Formula, Theory, Remark, Electron injection barrier [eV]
R-3m Bi(01-15) contact to Pm-3m KTaO3(110), ML-r2SCAN+rVV10 with HSE06 band edges, this method failed a lab check, -0.01
Fm-3m Al(111) contact to Cc Ga2Se3(010), ML-r2SCAN+rVV10 with HSE06 band edges, this method failed a lab check, 0.81
I4/mcm W5Si3(110) contact to Fddd RuGa2(111), ML-r2SCAN+rVV10 with HSE06 band edges, this method failed a lab check, 0.77
P63/mmc MnAs(10-11) contact to C2/c Y2MoO6(100), ML-r2SCAN+rVV10 with HSE06 band edges, this method failed a lab check, 0.45
I4/mmm Y2BiO2(001) on Ia-3 Sc2O3(110), ML-r2SCAN+rVV10 with HSE06 band edges, this method failed a lab check, 1.11
Fm-3m TiN(100) contact to R-3m CaSiN2(11-20), ML-r2SCAN+rVV10 with HSE06 band edges, this method failed a lab check, 1.68
"Pnma PtSi(100) contact to P42/mnm GeO2(110), lattice match 3", ML-r2SCAN+rVV10 with HSE06 band edges, this method failed a lab check, 0.43
I4/mmm NbGa3(112) contact to P2/c GdTaO4(001), ML-r2SCAN+rVV10 with HSE06 band edges, this method failed a lab check; 4f levels left out, 1.42
P4/mmm BaNb7O9(001) contact to P31c Ge3N4(10-10), ML-r2SCAN+rVV10 with HSE06 band edges, this method failed a lab check, 1.64
Fm-3m Cu(110) contact to Pnnm CaCl2(010), ML-r2SCAN+rVV10 with HSE06 band edges, this method failed a lab check, 2.94
Pnma SrRuO3(100) on F-43m CdSe(110), ML-r2SCAN+rVV10 with HSE06 band edges, this method failed a lab check, 0.06
P63/mmc NbSe2(0001) contact to Fm-3m Cs2TeCl6(100), ML-r2SCAN+rVV10 with HSE06 band edges, this method failed a lab check, 2.81
Pm-3m MgPd(100) on Fd-3m Y2Ti2O7(100), ML-r2SCAN+rVV10 with HSE06 band edges, this method failed a lab check, 0.61
P-3m1 SiTe2(01-11) contact to P63cm YInO3(10-10), ML-r2SCAN+rVV10 with HSE06 band edges, this method failed a lab check, 1.01
Fm-3m Pb(100) on P-31m BaSb2O6(11-20), ML-r2SCAN+rVV10 with HSE06 band edges, this method failed a lab check, 1.22
Fm-3m Pt(100) contact to P42/mnm TiO2(100), ML-r2SCAN+rVV10 with HSE06 band edges, this method failed a lab check, 0.74
I41md NbAs(101) contact to R-3m Sb2Te3(0001), ML-r2SCAN+rVV10 with HSE06 band edges, this method failed a lab check, -0.12
P-3m1 Ag2F(10-10) on Pn-3m Cu2O(111), ML-r2SCAN+rVV10 with HSE06 band edges, this method failed a lab check, 1.10
Cmcm ZrSi2(010) contact to Fdd2 PdF4(010), ML-r2SCAN+rVV10 with HSE06 band edges, this method failed a lab check, 0.81
P63/mcm Ti5Si3(10-10) on F-43m NdPdBi(110), ML-r2SCAN+rVV10 with HSE06 band edges, this method failed a lab check; 4f levels left out, 0.30
R-3m MoB2(10-11) contact to Pnma SrTa2O6(100), ML-r2SCAN+rVV10 with HSE06 band edges, this method failed a lab check, 0.42
"Fm-3m LaSb(100) contact to P-4m2 InGaP2(112) [zincblende (110)], lattice match 4", ML-r2SCAN+rVV10 with HSE06 band edges, this method failed a lab check, 0.91
Fm-3m PaN(110) on Fm-3m MgS(100), ML-r2SCAN+rVV10 with HSE06 band edges, this method failed a lab check, 0.72
Pm-3m HfRu(111) on R-3m RbDyS2(10-14), ML-r2SCAN+rVV10 with HSE06 band edges, this method failed a lab check; 4f levels left out, 0.57
Pm-3m YMg(110) on Pbca HfO2(010), ML-r2SCAN+rVV10 with HSE06 band edges, this method failed a lab check, 1.07
P63/mmc Ti(0001) contact to Pa-3 PtP2(110), ML-r2SCAN+rVV10 with HSE06 band edges, this method failed a lab check, 1.00
I41md TaP(001) contact to P21/m TiS3(001), ML-r2SCAN+rVV10 with HSE06 band edges, this method failed a lab check, 0.03
"Pm-3n Mo3Ga(110) contact to P63/mmc K3Sb(10-10), lattice match 4", ML-r2SCAN+rVV10 with HSE06 band edges, this method failed a lab check, -0.20
P63/mmc Cr2AlC(10-10) contact to Ama2 Sr2GeSe4(100), ML-r2SCAN+rVV10 with HSE06 band edges, this method failed a lab check, 0.69
P63/mmc Re(10-10) contact to P63/mmc BaNiO3(10-10), ML-r2SCAN+rVV10 with HSE06 band edges, this method failed a lab check, 0.45
P4/mmm MnPd(001) on Pnma Ca2GeO4(010), ML-r2SCAN+rVV10 with HSE06 band edges, this method failed a lab check, 0.99
Pm-3m ScPt(110) contact to F-43m SiC(110), ML-r2SCAN+rVV10 with HSE06 band edges, this method failed a lab check, 0.66